Properties predicted by machine learning for known or invented materials:

crystal  theory  remark  conduction band offset Ec(In0.5625Ga0.4375As0.8125P0.1875) − Ec(ZnS) [eV]
ZnS/In0.5625Ga0.4375As0.8125P0.1875 on GaAs(001)  ML-HSE06 with spin–orbit coupling  this method failed a lab check  -0.5